Rough figures, taken from calculations and perturbed at random

4H-silicon carbide, defect pair of a substitutional As impurity at the Si site and a C monovacancy by approximate HSE06 -> association energy (neutral defects, > 0 is attractive) 2.59 eV
m-hafnium oxide, defect pair of a substitutional C impurity at the O site and a substitutional S impurity at the O site by approximate HSE06 (remark: C_O–S_O(+4) may not be converged; a level of C_O–S_O may be missing) -> association energy (C(O)[+4] + S(O)[0] ⇌ (C(O)-S(O))[+4], > 0 is attractive) 1.13 eV
zinc-blende InP [F-43m], N on P's site next to a vacancy of P by approximate HSE06 -> association energy (N(P)[0] + V(P)[+3] ⇌ (N(P)-V(P))[+3], > 0 is attractive) -0.06 eV
wurtzite GaN [P63mc], Li on Ga's site next to Li on Ga's site by approximate HSE06 (remark: the host may rearrange around Li_Ga–Li_Ga(0)) -> association energy (neutral defects, > 0 is attractive) 1.47 eV
alpha-quartz silica, defect pair of a substitutional Ge impurity at the Si site and a substitutional Ge impurity at the Si site by approximate HSE06 -> association energy (Fermi energy at the valence band edge, > 0 is attractive) 0.07 eV
HfZrO4 [Pc], Mg on Hf's site next to Ta on Hf's site, an ordered alloy by approximate HSE06 (remark: the host may rearrange around Mg_Hf(0)) -> association energy (neutral defects, > 0 is attractive) 3.7 eV
alpha-germanium, defect pair of an Al substitutional and a S substitutional by approximate HSE06 -> association energy (Al(Ge)[-1] + S(Ge)[+1] ⇌ (Al(Ge)-S(Ge))[0], > 0 is attractive) 0.97 eV
wurtzite aluminum nitride, defect pair of a substitutional Ca impurity at the Al site and a substitutional Y impurity at the Al site by approximate HSE06 -> association energy (Fermi energy at mid-gap, > 0 is attractive) 0.02 eV
2H-tungsten diselenide [No. 194], defect pair of a substitutional Nb impurity at the W site and a substitutional P impurity at the Se site by approximate HSE06 -> association energy (Nb(W)[-1] + P(Se)[0] + h⁺ ⇌ (Nb(W)-P(Se))[0], > 0 is attractive) -0.27 eV
alpha-Al2O3 [R-3c], C on O's site next to Zn on Al's site by approximate HSE06 -> association energy (C(O)[0] + Zn(Al)[-1] ⇌ (C(O)-Zn(Al))[-1], > 0 is attractive) 0.25 eV
wurtzite zinc oxide [No. 186], defect pair of a substitutional Mg impurity at the Zn site and an interstitial H atom by approximate HSE06 -> association energy (neutral defects, > 0 is attractive) -0.15 eV
rock-salt magnesium oxide, defect pair of a substitutional B impurity at the Mg site and a substitutional Na impurity at the Mg site by approximate HSE06 -> association energy (B(Mg)[+1] + Na(Mg)[-1] ⇌ (B(Mg)-Na(Mg))[0], > 0 is attractive) 0.59 eV
zinc-blende gallium arsenide [No. 216], defect pair of a Ga antisite on the As site and an As monovacancy by approximate HSE06 (remark: Ga_As–v_As can rearrange into a lower defect; v_As can rearrange into a lower defect) -> association energy (Ga(As)[+1] + V(As)[+1] ⇌ (Ga(As)-V(As))[+2], > 0 is attractive) 0.43 eV
carbon (C) [No. 227], defect pair of a Be substitutional and a Sn substitutional by approximate HSE06 -> association energy (Be(C)[0] + Sn(C)[0] ⇌ (Be(C)-Sn(C))[0], > 0 is attractive) 5.98 eV
zinc-blende ZnS [F-43m], Al on Zn's site next to interstitial H by approximate HSE06 -> association energy (Al(Zn)[+1] + H(i)[+1] ⇌ (Al(Zn)-H(i))[+2], > 0 is attractive) -0.34 eV
zirconium silicate (ZrSiO4) [No. 141], defect pair of an O monovacancy and an interstitial H atom by approximate HSE06 -> association energy (Fermi level at the host's own trapped electron's level, > 0 is attractive) 0.89 eV
zinc-blende gallium antimonide, defect pair of a substitutional Zn impurity at the Ga site and an interstitial H atom by approximate HSE06 -> association energy (Zn(Ga)[-1] + H(i)[+1] ⇌ (Zn(Ga)-H(i))[0], > 0 is attractive) 0.91 eV
beta-gallium oxide [No. 12], defect pair of a substitutional Cl impurity at the O site and a substitutional S impurity at the O site by approximate HSE06 -> association energy (neutral defects, > 0 is attractive) 0.3 eV
diamond cubic silicon, defect pair of a Sb substitutional and an interstitial O atom by approximate HSE06 -> association energy (Fermi energy at mid-gap, > 0 is attractive) 0.01 eV
monoclinic zirconia, defect pair of an interstitial F atom and an interstitial F atom by approximate HSE06 (remark: F_i can rearrange into a lower defect) -> association energy (F(i)[-1] + F(i)[-1] ⇌ (F(i)-F(i))[-2], > 0 is attractive) -0.03 eV
cubic indium oxide, defect pair of a substitutional C impurity at the O site and a substitutional Hf impurity at the In site by approximate HSE06 (remark: C_O–Hf_In(+2) has rearranged away from the named sites) -> association energy (C(O)[+2] + Hf(In)[+1] + e⁻ ⇌ (C(O)-Hf(In))[+2], > 0 is attractive) -0.17 eV
zinc-blende cadmium telluride [No. 216], defect pair of a substitutional Ag impurity at the Cd site and a Te monovacancy by approximate HSE06 -> association energy (Ag(Cd)[-1] + V(Te)[0] ⇌ (Ag(Cd)-V(Te))[-1], > 0 is attractive) 0.29 eV
rhombohedral perovskite lanthanum aluminate, defect pair of a substitutional F impurity at the O site and a substitutional N impurity at the O site by approximate HSE06 -> association energy (F(O)[+1] + N(O)[-1] ⇌ (F(O)-N(O))[0], > 0 is attractive) -0.14 eV
C-type yttrium oxide, defect pair of a substitutional Hf impurity at the Y site and a substitutional Hf impurity at the Y site by approximate HSE06 -> association energy (Fermi energy at mid-gap, > 0 is attractive) -0.45 eV
anatase (titanium dioxide), defect pair of a substitutional F impurity at the O site and a substitutional N impurity at the O site by approximate HSE06 (remark: F_O–N_O(+6) has rearranged away from the named sites; F_O–N_O(+6) may not be converged) -> association energy (F(O)[+1] + N(O)[+5] ⇌ (F(O)-N(O))[+6], > 0 is attractive) 0.04 eV
2H-WS2 [P63/mmc], O on S's site next to Re on W's site by approximate HSE06 (remark: the donor level of Re_W is probably too deep) -> association energy (Fermi energy at the conduction band edge, > 0 is attractive) -0.23 eV
IGZO (InGaZnO4) [No. 10], defect pair of an O monovacancy and a Zn monovacancy, an ordered alloy by approximate HSE06 -> association energy (V(O)[+2] + V(Zn)[-1] ⇌ (V(O)-V(Zn))[+1], > 0 is attractive) 1.61 eV
α-quartz germanium dioxide [No. 152], defect pair of a substitutional F impurity at the O site and a Ge monovacancy by approximate HSE06 (remark: a lower state of F_O–v_Ge(+2) may be missing; F_O–v_Ge can rearrange into a lower defect; v_Ge can rearrange into a lower defect) -> association energy (Fermi level at the host's own trapped hole's level, > 0 is attractive) 3.94 eV
h-boron nitride [No. 194], defect pair of a N antisite on the B site and a N antisite on the B site by approximate HSE06 -> association energy (neutral defects, > 0 is attractive) 0.39 eV
zircon-type hafnium silicate, defect pair of a substitutional N impurity at the O site and a substitutional Ti impurity at the Hf site by approximate HSE06 -> association energy (N(O)[+1] + Ti(Hf)[0] ⇌ (N(O)-Ti(Hf))[+1], > 0 is attractive) 0.62 eV